Surrogate-model predictions for materials that may not exist

Ca2SF2 (I4/mmm), F(i), in the growth that favours it most / ML-r2SCAN with HSE06 band edges (remark: further charges may be stable) / formation energy at the VBM for charge state -1 3.16 eV